Approximate values from a learned model for known or invented materials (not calculations).

[ML-r2SCAN + spin-orbit coupling] BaSrCaSb2 (Cmc21): spin-splitting energy ΔE (CB) = 0 meV